Rough figures, taken from calculations and perturbed at random.

For reference, the approximate r²SCAN segregation energy per defect for a Σ7 (123) CSL boundary in molybdenum with solute C in interstitial void 1 is -1.5 eV.
The hole barrier from the lower sheet into the upper obtained with approximate r2SCAN+rVV10 with HSE06 band edges for phosphorene on CdI2 (remark: this method failed a lab check: barrier for holes) is about -1.4 eV.
The migration barrier (along [1 0 1]) obtained with approximate r²SCAN for diffusion of interstitial molybdenum in monoclinic zirconium dioxide (P2$_1$/c, No. 14, +2 charge state, unpaired electrons: 2) (remark: In HSE06 the form with 0 unpaired electrons is 0.13 eV lower, and its own barrier is 3.35 eV) is 2.9 eV.
For the carbon-scandium pair (C$_{\mathrm{O}}$–Sc$_{\mathrm{Zr}}$) in baddeleyite (zirconium dioxide), the metastable transition level above valence band (+2/+1) expected from approximate r²SCAN is 1.85 eV.
We report the approximate r2SCAN (Ansatz, on a learned potential's structure, coarse mesh) segregation energy per defect for the C-doped Ru (11-22) GB (interstitial site 1) as about -1.04 eV.
The entry for the interface of In$_{0.6875}$Al$_{0.3125}$As$_{0.25}$P$_{0.75}$ with InP grown on InP(110) records the approximate HSE06 with spin–orbit coupling electron barrier from the first layer into the second as -0.34 eV.
The approximate r2SCAN+rVV10 data give the unrelaxed work of separation for single-layer SnS in contact with Ta(110) (remark: the sheet didn't stay whole) as about 4.89 J/m².
For the conduction offset (film less substrate) for I4/mmm K2HgO2(001) on Fd-3m ZnGa2O4(100), the approximate r2SCAN+rVV10 with HSE06 band edges value is 1.3 eV.
Estimated upper bound on the migration barrier (in all three dimensions) for diffusion of zinc-site titanium via zinc vacancies in wurtzite zinc(II) oxide (P6$_3$mc, No. 186, neutral) (approximate r²SCAN): 2.26 eV.
The approximate r²SCAN number for the valence band offset (In0.5Al0.5As less In0.5Ga0.5As) of the interface of In$_{0.5}$Al$_{0.5}$As grown on (001) In$_{0.5}$Ga$_{0.5}$As is about -0.1 eV.
The electron barrier from the first layer into the second for the interface of Si$_{1-x}$Ge$_x$ (x = 0.25) with Si$_{1-x}$Sn$_x$ (x = 0.125) grown on Si(110), according to approximate HSE06 with spin–orbit coupling, is -0.26 eV.
The approximate HSE value of the transition level above valence band (+1/0) for the beryllium-germanium pair (Be$_{\mathrm{C}}$–Ge$_{\mathrm{C}}$) in cubic diamond (carbon) (remark: at or just beyond a band edge in HSE06) is -0.3 eV.
The table lists the approximate r2SCAN+rVV10 unrelaxed work of separation for monolayer GaS on Ti2CCl2 as 0.02 J/m².
The approximate r²SCAN number for the transition level above valence band (-1/-3) of the germanium-nitrogen pair (Ge$_{\mathrm{Zr}}$–N$_{\mathrm{O}}$) in monoclinic zirconium dioxide (P2$_1$/c, No. 14) is about 3.40 eV.
As for the oxygen-yttrium pair (O$_{\mathrm{N}}$–Y$_{\mathrm{Al}}$) in 2H-aluminum nitride, the lowest energy found relative to the nearest pair (charge +1, 3.64 Å apart) with approximate r²SCAN comes out at 0.7 eV.
